Estimates from a network trained on simulations for materials that may not exist (not simulated directly)

## La3PtZn2 (Cmmm)
ML-r2SCAN results
R(550 nm): 60.8 %

## CrSnZrO₆ (P4₂nm, tetragonal)
ML-PBEsol+U results
single-crystal elastic constant C66: 202.2 GPa

## Na5AuO2Cl2 (Pbam)
ML-r²SCAN+rVV10 results
electron DOS effective mass: 1.10 mₑ

## NaCl(100) [Fm3̄m]/GaN(110) [F4̄3m] heterojunction
ML-r²SCAN+rVV10 with HSE06 band edges results
barrier height for electrons going from GaN to NaCl: 1.55 eV

## La₈Te₃Se₃S₆ (R3m, rhombohedral), at 300 kelvin
ML-r²SCAN+rVV10 results
lattice heat diffusivity: 1.44 mm²/s

## Rb₂NaCrI₆ (Fm3̄m, cubic)
ML-r²SCAN+U+rVV10 results
maximum local spin magnetic moment μ_spin within a sphere: 3.14 μ_B

## AuP₃ (Pmmn, orthorhombic)
ML-r2SCAN results
root-mean-square Fermi velocity: 5.24 ×10⁵ m/s

## RuO₂(110) [P4₂/mnm] on Y₂SiO₅(101̄) [C2/c], fit 2
ML-r²SCAN+rVV10 with HSE06 band edges results
remark: this method failed a lab check
Schottky barrier Φ_p: 2.52 eV

## BaCa₃Ti₄O₁₂ (Pm, monoclinic)
ML-r2SCAN results
Young's modulus E: 225 GPa

## Fd-3m LiGa(111) on P63/mmc Ru(10-10)
ML-r²SCAN+rVV10 results
Φ(LiGa) − Φ(Ru): -1.71 eV

## ScSn (Pnma, orthorhombic)
ML-r2SCAN results
Young's modulus E: 102 GPa

## YGaO₃ (Ibca, orthorhombic), interstitial Y (Yᵢ), optimal growth conditions for forming the defect
ML-r²SCAN with HSE06 band edges results
remark: further charges may be stable
E_f(q = +2, E_F = E_VBM): -0.96 eV

## Ba₃Ga₂₀NiPt₆Rh₆ (P6̄m2, hexagonal)
ML-r2SCAN results
optical absorption per unit volume of a small spherical particle in water between 700 and 1350 nm: 4.72 μm²/μm³

## O₃Si₄Bi₃ (Pmm2, orthorhombic)
ML-r²SCAN+rVV10 results
DOS at E_F: 0.149 per eV per atom

## KRb2YF6 (Fm-3m)
ML-r2SCAN results
net spin moment: 0.000 μB/atom

## Ce3HfO8 (C2/c), at 300 K
ML-r2SCAN results
tunnelling contribution as a percentage of thermal conductivity: 11.1